# Predictions of a model fitted to DFT for possibly hypothetical materials (not simulated directly)

crystalline Ta3MoC4/amorphous HfSiO4, with 7 O/nm² at the interface by ML-r2SCAN (remark: a learned potential made the glass) → W_sep (unrelaxed) 1.4 J/m2
AlAs0.1875Sb0.8125/In0.8125Ga0.1875As on GaAs(001) by ML-HSE06 + spin-orbit coupling (remark: this method failed a lab check) → valence band offset Ev(first layer) − Ev(second layer) 0.3 eV
Mo3Si4 (I4/mmm), (110) surface by ML-r2SCAN → work function 4.3 eV
Ag(001) on ZnAl2O4(001) by ML-r²SCAN+rVV10 with HSE06 band edges → barrier height ΦBn 2.3 eV
amorphous Si46Y33Co21 oxide by ML-r2SCAN (remark: a learned potential made the glass) → static dielectric constant 10
crystalline VNiC2 on amorphous Al2O3 with 4.5 O/nm² between them by ML-r2SCAN (remark: a learned potential made the glass) → W_sep (unrelaxed) 2.3 J/m2
monoclinic BaCoTe3 (#11) by ML-r2SCAN → formation enthalpy -0.8 eV atom⁻¹
interface of InAlP (In content 68.75%) with HgMgS (Hg content 6.25%), (001) orientation, at the in-plane lattice constant of GaAs by ML-HSE06 + spin-orbit coupling (remark: this method failed a lab check) → conduction band offset Ec(second layer) − Ec(first layer) -0.1 eV
a-SiO2/a-HfO2 interface with Sr–Sn oxide interlayer (cation ratio 75:25) by ML-r2SCAN (remark: a learned potential made the glass; this method failed a lab check; the HfO2 is largely crystalline) → gate threshold voltage shift -0.91 V
HfSi contact on GaN(000-1) by ML-r²SCAN with HSE06 band edges (remark: this method failed a lab check) → barrier height ΦBn 0.5 eV
orthorhombic BeAu2Se4 (#62) by ML-DD-r²SCANH with spin-orbit coupling → predicted band gap 0.9 eV
interface of InGaAs (In content 31.25%) with MgS, (001) orientation, at the in-plane lattice constant of Zn0.5625Cd0.4375Se by ML-HSE06 + spin-orbit coupling (remark: this method failed a lab check) → valence band offset Ev(first layer) − Ev(second layer) 2.3 eV
Sc2AsSb (P63/mmc) by ML-PBEsol → electron-phonon resistivity at 300 K 24 micro-ohm cm
rhombohedral K4Ga7Ge2 (#166), (0001) surface plane by ML-RPBE → ΔE_ads(CO) at the RPBE level -0.1 eV
triclinic NbCr6PtO12 (#2) by ML-r²SCAN+U (remark: without LO-TO splitting) → maximum zone-center phonon frequency (no LO-TO splitting) 722 cm⁻¹
Cu(111) on Zr-terminated CaZrO3(010) by ML-r²SCAN+rVV10 with HSE06 band edges → barrier height ΦBn 2.3 eV
orthorhombic NaCaOH (#62) by ML-r2SCAN → effective mass of a hole (m*h) 4 m_e
amorphous Se-As-S-Si (23 at.% As, 19 at.% S and 14 at.% Si, balance Se) by ML-r²SCAN+D3 (remark: a learned potential made the glass) → E_form -0.2 eV atom⁻¹
Au3Cu contact on GaN(10-10) by ML-r²SCAN with HSE06 band edges (remark: this method failed a lab check) → barrier height ΦBn 1.4 eV
orthorhombic LuInTe3 (#36) by ML-HSE06 with spin-orbit coupling where it matters, averaged at 300 K → average hole effective mass (HSE06) 0.4 m_e
Re(0001) on HfSi2(101) by ML-r²SCAN+rVV10 (remark: this method failed a lab check) → ideal work of separation 4.0 J/m2
InGaP2(100) [zincblende (110)] on top of La2O2S(01-11), coincidence cell 2 by ML-r²SCAN+rVV10 (remark: this method failed a lab check) → ideal work of separation 0.7 J/m2
trigonal YPtSbO6 (#163) by ML-r2SCAN → predicted band gap 2.9 eV
Ge (P63/mmc), dilute Sb solute by ML-r2SCAN → ΔH_sol (elemental solute reference) 0.7 eV